Estimates from a network trained on simulations (not calculations)

When Mn3V8As (P3m1) is calculated with ML-DFT-r2SCAN, the DOS at the Fermi level (SOC included) is 0.68 per eV per atom.